formula; symmetry; functional; lowest Drude plasma frequency [eV]
Nb-Ni-Pt compound NbNi2Pt6; #12; ML-DFT (r2SCAN); 3.1
Hf-Ta-Zn-Co compound Hf3Ta12Zn2Co; #164; ML-DFT (r2SCAN); 2.5
Hf-Mg-Ga-Mo compound HfMg9Ga3Mo7; #164; ML-DFT (r2SCAN); 1.9
Sc2CoNi3P4; P-4m2; ML-DFT (r2SCAN); 2.6